Estimated by a model fitted to DFT

surrogate DFT-HSE06 run on monoclinic hafnium dioxide, Mn–Mg complex (Mnᵢ–Mg_Hf) (remark: shallow levels aren't counted) finished: (-/2-) double acceptor level above the valence band = 4.13 eV
ML-DFT-HSE06 run on gallium monoarsenide, complex formed by the vanadium interstitial and the Ni interstitial (remark: shallow levels aren't counted) finished: (2+/+) double donor level above the valence band = 0.33 eV
ML-predicted DFT-HSE06 run on β-gallia, Cu–La complex (Cuᵢ–La_Ga) (remark: shallow levels aren't counted) finished: (2+/+) double donor level above the valence band = 1.87 eV
ML-DFT-HSE06 run on 4H-SiC in P63mc, interstitial C next to interstitial Na (remark: shallow levels aren't counted) finished: (0/-) acceptor level above the valence band = 2.11 eV
surrogate DFT-HSE06 run on rutile germanium oxide, Sb–Ba complex (Sb_Ge–Ba_Ge) (remark: shallow levels aren't counted) finished: (0/-) acceptor level above the valence band = 1.34 eV
estimated DFT-HSE06 run on m-zirconium oxide, Cr–W complex (Crᵢ–W_Zr) (remark: shallow levels aren't counted) finished: (-/2-) double acceptor level above the valence band = 4.83 eV
ML-estimated DFT-HSE06 run on α-quartz silicon(IV) oxide, Cu–Ge complex (Cuᵢ–Ge_Si) (remark: shallow levels aren't counted) finished: (2+/+) double donor level above the valence band = 1.32 eV
ML-DFT-HSE06 run on 2H-MoS2 in P63/mmc, interstitial H next to interstitial O (remark: shallow levels aren't counted) finished: (0/-) acceptor level above the valence band = 1.22 eV